ML-hybrid DFT (HSE06) predicts that the C15H15N3O2S (01-1) surface (P-1) (from the bulk band edges) has an ionization potential of 5.67 eV.

ML-hybrid DFT (HSE06) predicts that the (001) surface of BaGa2Sb2 (Pnma) (from the bulk band edges) has an ionization potential of 3.76 eV.

ML-r2SCAN+rVV10 predicts that the (100) surface of CsGa(NH2)4 (P4/n) (from the bulk band edges) has an ionization potential of 4.42 eV.

ML-DFT (r2SCAN) gives the (110) surface of MgCdTe2 (I-42d) (from the bulk band edges) an ionization potential of 5.87 eV.

ML-hybrid DFT (HSE06) gives the CsHGe2O5 (011) surface (Pnma) (from the bulk band edges) an ionization potential of 7.28 eV.

ML-hybrid DFT (HSE06) gives the (111) surface of tvalchrelidzeite (Hg3SbAsS3) (from the bulk band edges) an ionization potential of 5.85 eV.

ML-hybrid DFT (HSE06) predicts that the Ga2S3 (112) surface (I41/amd) (from the bulk band edges) has an ionization potential of 6.85 eV.

ML-DFT (r2SCAN) predicts that the Rb2ZnTe2 (101) surface (Ibam) (from the bulk band edges) has an ionization potential of 4.28 eV.

ML-hybrid DFT (HSE06) predicts that the Sr2PuCrGa4O12 (20-1) surface (C2/m) (from the bulk band edges) has an ionization potential of 6.61 eV.

ML-r2SCAN+U gives the Cu2NiF6 (010) surface (C2/m) (from the bulk band edges) an ionization potential of 7.61 eV.

ML-hybrid DFT (HSE06) predicts that the (110) surface of Ga2O3 (Pccn) (from the bulk band edges) has an ionization potential of 8.66 eV.

ML-hybrid DFT (HSE06) gives the Tl2FeF5 (001) surface (P4/mmm) (from the bulk band edges) an ionization potential of 6.58 eV.

ML-hybrid DFT (HSE06) predicts that the CdGa30P30S (11-23) surface (R3) (from the bulk band edges) has an ionization potential of 5.63 eV.

ML-r2SCAN+rVV10 predicts that the Ba3Sb2 (10-11) surface (P-3m1) (from the bulk band edges) has an ionization potential of 2.82 eV.

ML-hybrid DFT (HSE06) predicts that the (010) surface of Cu2ZnSnS4 (Pc) (from the bulk band edges) has an ionization potential of 5.86 eV.

ML-r2SCAN+rVV10 gives the K4GeSe4 (211) surface (P-43n) (from the bulk band edges) an ionization potential of 4.21 eV.

ML-hybrid DFT (HSE06) predicts that the (011) surface of CaCuO2(O2) (P-1) (from the bulk band edges) has an ionization potential of 6.73 eV.

ML-hybrid DFT (HSE06) predicts that the (100) surface of LaCrTi2O7 (P2/c) (from the bulk band edges) has an ionization potential of 5.86 eV.

ML-hybrid DFT (HSE06) gives the Cd2Se3S (203) surface (P21) (from the bulk band edges) an ionization potential of 5.67 eV.

ML-hybrid DFT (HSE06) gives the K2YNb5O15 (001) surface (P212121) (from the bulk band edges) an ionization potential of 7.79 eV.

ML-DFT (r2SCAN) predicts that the KHo(SO4)2·H2O (010) surface (P21/c) (from the bulk band edges) (remark: 4f levels left out) has an ionization potential of 7.70 eV.

ML-DFT (r2SCAN) gives the Ba7PtAl16O32 (10-2) surface (P1) (from the bulk band edges) an ionization potential of 4.58 eV.

ML-DFT (r2SCAN) gives the (10-1) surface of LiCdSiO3(OH) (P21) (from the bulk band edges) an ionization potential of 6.78 eV.

ML-r2SCAN+rVV10 gives the Hf14H20CoCuN4O12 (-111) surface (P-1) (from the bulk band edges) an ionization potential of 3.96 eV.